Estimates for ideal, clean interfaces

a hexagonal MoTe2(0001)/TiS3(10-1) stack was studied in surrogate r2SCAN+rVV10, where its work of separation W_sep equals 0.33 J m-2. Within surrogate r2SCAN+rVV10, a Cu2CdGeTe4(001)/HfS3(001) stack is found to have a work of separation W_sep of 0.27 J m-2. Within surrogate r2SCAN+rVV10, Pm-3m MgAg(100) on P213 RhSi(100) is found to have a work of separation W_sep of 2.52 J m-2. Ca(111) in contact with Nb-terminated NbB2(0001) was studied in surrogate r2SCAN+rVV10 (remark: this method has passed no lab check, and failed one on pairs that react), where its work of separation W_sep equals 2.15 J m-2. a Ti3Se4(11-20)/NiMnSb(111) stack was studied in surrogate r2SCAN+rVV10, where its work of separation W_sep equals 1.38 J m-2. Within surrogate r2SCAN+rVV10, Mo(110) on TiSi(210) (FeB structure) (remark: this method has passed no lab check, and failed one on pairs that react) is found to have a work of separation W_sep of 4.12 J m-2. P63/mmc Mg(0001) on Pm-3m RuAl(110) was studied in surrogate r2SCAN+rVV10, where its work of separation W_sep equals 2.74 J m-2. an AlP(100)/LaOCl(001) stack was studied in surrogate r2SCAN+rVV10, where its work of separation W_sep equals 0.35 J m-2. a KErTe2(0001)/RbHoS2(11-20) stack was studied in surrogate r2SCAN+rVV10, where its work of separation W_sep equals 0.36 J m-2. a V(100)/MoO3(100) stack was studied in surrogate r2SCAN+rVV10 (remark: this method failed a lab check: work of separation), where its work of separation W_sep equals 2.92 J m-2. Within surrogate r2SCAN+rVV10, a Tl(10-11)/NiSi(011) stack is found to have a work of separation W_sep of 1.43 J m-2. Within surrogate r2SCAN+rVV10, an A15 W(111)/Nb3Ge(111) stack is found to have a work of separation W_sep of 6.06 J m-2.